Surrogate-model predictions

With ML-HSE06, we obtain for the Hf-on-Si substitution in the first coordination shell of Re substituting for Si in α-quartz SiO2 (remark: shallow levels aren't counted) a E(+2/+1) − E_VBM of 1.74 eV.
With ML-HSE06, we obtain for Lu on Hf's site next to interstitial Hf in Hf0.5Zr0.5O2 in hafnia's polar orthorhombic form, with Hf and Zr in alternate (001) planes (remark: shallow levels aren't counted) a -2/-3 level relative to the VBM of 5.33 eV.
Calculations on Mg on Zn's site next to Si on In's site in InGaZnO4 in P2/m (an ordered alloy) with estimated HSE06 yield a binding energy (positive if they attract) (between neutral defects) of 0.08 eV.
Calculations on Ba in place of one Hf atom paired with the Hf vacancy in monoclinic HfO2 with surrogate HSE06 (remark: shallow levels aren't counted) yield an energy of the -4/-6 transition below the conduction band bottom of 2.61 eV.
Calculations on the 1NN complex of Mg occupying one Si site with one B atom in place of a host C atom in 4H-SiC in P63mc with ML-estimated HSE06 (remark: shallow levels aren't counted) yield an energy of the 0/-1 transition above the valence band top of 0.86 eV.
Calculations on interstitial Ru with charge 0 in Ge (diamond-cubic) with ML-predicted r2SCAN yield a long-range migration barrier of 0.74 eV.
With estimated HSE06, we obtain for a complex of substitutional Hf on the Ga site and the Sb_Ga substitutional defect at nearest-neighbour separation in β-Ga2O3 (remark: shallow levels aren't counted) a transition level above valence band (+3/+1) of 2.97 eV.
Calculations on a F_As substitution next to Ti substituting for Ga in zinc-blende GaAs with ML-predicted HSE06 yield a pair binding energy (F_As(0) + Ti_Ga(0) + e⁻ → F_As–Ti_Ga(-1)) of 1.01 eV.
Calculations on the 1NN complex of Se on the O sublattice with the C_i defect in monoclinic ZrO2 with ML-estimated HSE06 yield a neutral-state association energy of 0.48 eV.
Calculations on Sr in place of one Ga atom beside Si substituting for Ga in wurtzite GaN with surrogate HSE06 (remark: shallow levels aren't counted) yield a position of the +1/0 level above the VBM of 0.39 eV.
Calculations on S occupying one N site with a single Cl atom replacing N as its nearest neighbour in wurtzite AlN with ML-estimated HSE06 yield a binding energy (attraction positive) for Cl_N(+2) + S_N(+1) → Cl_N–S_N(+3) of -0.95 eV.
With estimated HSE06, we obtain for the O_N-Sr_Si pair in Si2N2O in Cmc21 a pair binding energy at total charge -3 of 0.27 eV.